# Values estimated by a neural network for known or invented materials (not calculations)

Calculations on VTi2MgO6 (P41) with ML-r²SCAN+U yield an elastic constant (C33) of 280 GPa.
With ML-DFT (r2SCAN), we obtain for V4LuC3 (P63/mmc) a vibrational free energy (100 K) of 68.8 meV/atom.
With ML-r²SCAN+rVV10, we obtain for Ge5AsTe4 (I4) a colour CIELAB (L*) of 90.2.
Calculations on Sn2Pd2Sr (P21/m) with ML-r²SCAN+rVV10 yield an absorption of a small sphere in water (700 to 1350 nm) of 4.36 μm²/μm³.